Approximate values from a learned model for known or invented materials (not calculations)

compound; space group; case; theory; remark; result
CdCr2Se4; Fd-3m; Se vacancy, in the growth that favours it most; ML-r²SCAN+rVV10 with HSE06 band edges; further charges may be stable; energy of defect formation with the Fermi level at the gap centre 1.5 eV
MgBe2Te3; Cmc2_1; missing Te atom (V(Te)), growth conditions giving the lowest defect formation energy; ML-r²SCAN+rVV10 with HSE06 band edges; further charges may be stable; energy of defect formation with the Fermi level at the gap centre 3.0 eV
C15H20N4; C2/m; native C interstitial (C(i)), growth conditions giving the lowest defect formation energy; ML-r²SCAN with HSE06 band edges; further charges may be stable; energy of defect formation with the Fermi level at the gap centre 3.2 eV
SrLaInTiO6; R3; Ag in an interstitial position (Ag(i)); an ML model of the study of a defect (r²SCAN, against HSE06's band edges); further charges may be stable; defect formation energy for a midgap Fermi level, minimized over the allowed atomic chemical potentials 4.9 eV
KCa10Zn4As10P9; P-1; Zn on the As site (Zn(As)), growth conditions giving the lowest defect formation energy; ML-r²SCAN+rVV10 with HSE06 band edges; further charges may be stable; energy of defect formation with the Fermi level at the gap centre 1.5 eV
ZnInAsTe; R3m; substitutional Al on the Zn site (Al(Zn)), growth conditions giving the lowest defect formation energy; ML-r²SCAN+rVV10 with HSE06 band edges; further charges may be stable; energy of defect formation with the Fermi level at the gap centre 0.0 eV
Mg2Sn; Fm-3m; substitutional Sb on the Sn site (Sb(Sn)), growth conditions giving the lowest defect formation energy; ML-r²SCAN with HSE06 band edges; further charges may be stable; energy of defect formation with the Fermi level at the gap centre 0.1 eV
LuTaO4; C2/c; substitutional Ti on the Ta site (Ti(Ta)), growth conditions giving the lowest defect formation energy; ML-r²SCAN with HSE06 band edges; further charges may be stable; energy of defect formation with the Fermi level at the gap centre -0.3 eV
Hg2CdNiS4; I-42m; substitutional Fe on the Ni site (Fe(Ni)), growth conditions giving the lowest defect formation energy; ML-r²SCAN with HSE06 band edges; further charges may be stable; energy of defect formation with the Fermi level at the gap centre 0.0 eV
Cu2ZnSiSe2S2; C2; Mg on Cu's site, in the growth that favours it most; ML-r²SCAN with HSE06 band edges; further charges may be stable; energy of defect formation with the Fermi level at the gap centre 1.1 eV
Y3Bi5O8I8; Cmm2; native O interstitial (O(i)), growth conditions giving the lowest defect formation energy; ML-r²SCAN with HSE06 band edges; further charges may be stable; energy of defect formation with the Fermi level at the gap centre 1.6 eV
Bi2BaZrO6; R3; substitutional K on the Ba site (K(Ba)), growth conditions giving the lowest defect formation energy; ML-r²SCAN with HSE06 band edges; further charges may be stable; energy of defect formation with the Fermi level at the gap centre -0.6 eV
tetragonal chalcocite (Cu2S); -; substitutional C on the S site (C(S)), growth conditions giving the lowest defect formation energy; ML-r²SCAN with HSE06 band edges; further charges may be stable; energy of defect formation with the Fermi level at the gap centre 3.8 eV
CsDyS4; P4/nbm; substitutional O on the S site (O(S)), growth conditions giving the lowest defect formation energy; ML-r²SCAN+rVV10 with HSE06 band edges; further charges may be stable; energy of defect formation with the Fermi level at the gap centre 1.7 eV
TaSbO4; Pnna; substitutional C on the O site (C(O)); an ML model of the study of a defect (r²SCAN, against HSE06's band edges); further charges may be stable; defect formation energy for a midgap Fermi level, minimized over the allowed atomic chemical potentials 4.1 eV
RbPTeO5; P-1; H in an interstitial position (H(i)); an ML model of the study of a defect (r²SCAN, against HSE06's band edges); further charges may be stable; defect formation energy for a midgap Fermi level, minimized over the allowed atomic chemical potentials 0.9 eV